P21/c SrNb2O6(011) on Pm-3m BaSnO3(110), fit 2 by ML-r²SCAN+rVV10 with HSE06 band edges -> valence band offset ΔEv (positive if lower in BaSnO3) 0.00 eV
BiTa7O19 [P-6c2], cobalt atom occupying a tantalum lattice site (CoTa) by ML-DFT-HSE06 (remark: further charges may be stable) -> (−/0) level relative to the valence band maximum 0.73 eV
LiCu10Ta4Ni2S16 [R-3m] by ML-r²SCAN+rVV10 -> heat of formation -0.69 eV per atom
HfSbGe2 [P4/mmm] by ML-DFT-r2SCAN -> estimated E_gap 0.00 eV
KNbO3–NaSb0.5Ta0.5O3 heterointerface on BaSn0.25Ti0.75O3(001) by an ML model of a dielectric-dependent hybrid + SOC (remark: this method failed a lab check) -> valence band offset ΔEv (positive if lower in NaTa0.5Sb0.5O3) 0.52 eV
SnBi5 [P4/mmm] by ML-DFT-HSE06 -> estimated E_gap 0.00 eV
non-crystalline gallium indium zinc aluminum oxide (In/(Ga+In+Zn+Al) = 0.12, Zn/(Ga+In+Zn+Al) = 0.06, Al/(Ga+In+Zn+Al) = 0.05) by ML-r²SCAN+rVV10 (remark: a learned potential made the glass) -> energy of formation -2.01 eV per atom
Ti2Cu3/β-Ga2O3(001) Schottky junction by ML-r²SCAN with HSE06 band edges (remark: this method failed a lab check) -> Schottky barrier to the conduction band 0.00 eV
C26H10Re2Sb4S2 [P-1] by ML-r²SCAN+rVV10 -> compression modulus 28.1 GPa
Ru(0001) in contact with Co-terminated FeSi-type CoSi(111) by ML-r²SCAN+rVV10 (remark: this method failed a lab check) -> W_sep 4.30 J/m^2
VLiO3 [R-3] by ML-DFT-r2SCAN -> static relative permittivity 23.9
non-crystalline Ge–Te–S (25 at.% Ge, 46 at.% Te and 29 at.% S) by ML-r²SCAN+D3 (remark: a learned potential made the glass) -> ΔEf -0.07 eV per atom
CoPt6In [P4/mmm] by ML-DFT (LDA) -> heat of formation -0.22 eV per atom
Ru4Be3Si [P4/mmm], (112) face by ML-DFT-r2SCAN -> γ_surf 2.52 J/m^2
Fe3Al2Si4(001) (Cmcm)/BaAl2O4(0001) (P6322) by ML-r²SCAN+rVV10 (remark: this method failed a lab check) -> W_sep 2.26 J/m^2
NiTiUO6 [P42nm] by ML-r²SCAN+U -> compression modulus 179 GPa
Hf2Os3Al [R-3m], (10-14) face by ML-DFT-r2SCAN -> γ_surf 2.53 J/m^2
BN [F-43m], Co on B's site by an ML model of the study of a defect (r²SCAN, against HSE06's band edges) (remark: further charges may be stable) -> defect formation energy E_f (EF at midgap, most favorable chemical potentials) 5.72 eV
monolayer PtTe2 contacted by Cu3Au(111) by ML-r²SCAN+rVV10 with HSE06 band edges (remark: this method failed a lab check) -> Schottky barrier to the conduction band 0.79 eV
AlV12Ge3B11 [P1] by ML-DFT-r2SCAN -> plasma energy 2.49 eV
KTlSbF5 [Cmcm] by ML-DFT-r2SCAN -> heat of formation -2.53 eV per atom
Re3Cr gate electrode on a-ZrO2 by ML-DFT-r2SCAN (remark: a learned potential made the glass; this method failed a lab check) -> eWF 4.20 eV
ZnGe5In4 [R-3m] by ML-DFT-r2SCAN -> G 24.3 GPa
CuZn(110) in contact with wurtzite-type ZnO(11−20) by ML-r²SCAN+rVV10 with HSE06 band edges -> Schottky barrier to the conduction band 0.25 eV